Estimates, from a fitted model

# ML-estimated melting point T_m [kelvins]; ML-estimated maximum zone-centre phonon frequency [cm⁻¹]
In6Se5, 957 210
SbF5, 374 750
K3CoI3Br2, 730 210
Sm2Ce3, 1011 150
LaTlCr2Se8, 1164 300
Mn3P2, 1398 420
AlH9C3, 304 3300
LiSi2H7O2, 378 2500
Eu3Ni6In6P11Sb, 1324 370
Gd2Cu2O5, 1910 650
NaBr3Cl2, 321 330
Na2Al2CoGe4O13, 1517 950
GdLu, 1626 120
CuAu7, 1257 160
YbMn3 (space group Pm-3m), 1350 240
hexagonal ErGeS2 (space group #194), 1430 330
AuPd4, 1618 200
MnSn3, 796 180
orthorhombic CsNaBr2 (space group #63), 836 150
CePdSi2, 1727 390
tetragonal XeO2 (space group #139), 433 830
Li2MgSnS4 (space group Pmn21), 1217 420
Bi4Nb2Se11, 1116 250
Rb3GdCl6, 1025 250
NaAlS2, 1269 480
KGaBr4, 565 280
AuV, 1684 230
CeZr2H11, 1124 1900
YbKO2, 2078 510
Cs3PbICl6, 726 250
Ca0.8Sr0.2F2, 1532 370
CsZnCl3, 635 320